Estimates, from a fitted model

# ML-estimated band gap energy [electron-volts]; ML-estimated volume per atom [Å³/atom]
K2Pt(BrO3)6 2.79, 15.6
Cr2Se3O12 (R-3, #148) 2.83, 13.2
Sr2Sm2Ga4O11 4.45, 12.2
thallium(I) metaphosphate 4.83, 16.4
CsSn0.2Ge0.8Br3 2.33, 36
Al2P3SbTl2 1.22, 25
Nd2Te4CrS14 (P-1, #2) 1.20, 25
NaAg3TiS4 (P-43m, #215) 2.01, 23